ML-r2SCAN meta-GGA gives a (331) slab of BiTbO4 [Cmmm, #65] (from the bulk band edges) (remark: 4f levels left out) a VBM depth below vacuum of 6.84 eV.
ML-HSE06 hybrid DFT predicts that C on As's site in AgIn2AsS2 [I-4m2] (remark: further charges may be stable) has a transition level ε(0/-) measured from the VBM of 0.10 eV.
ML-r²SCAN, quasi-harmonic to first order gives CaCu4Zn8 [Immm, #71] a mean linear thermal expansion coefficient at 300 K from r2SCAN of 19.0 ×10⁻⁶ K⁻¹.
ML-HSE06 hybrid DFT predicts that the (010) surface of MgFeF4 [Cmmm] (from the bulk band edges) has a VBM depth below vacuum of 6.30 eV.
ML-r2SCAN meta-GGA gives Ru2Si/4H-SiC(0001) a specific interface energy γ_i of 1.47 J/m².
ML-DD-RSH-CAM gives Ir substituting for S in ordered Cd0.25Zn0.75S [Pmn21, #31] (remark: further charges may be stable) a transition level ε(0/-) measured from the VBM of 2.30 eV.
ML-r2SCAN meta-GGA predicts that Ca3Tl6Os3C2O22 [P2/c, #13] has an estimated band-gap energy of 0.47 eV.
ML-r2SCAN meta-GGA predicts that ZrNb3O6 [P63/mcm, #193] has an estimated band-gap energy of 0.43 eV.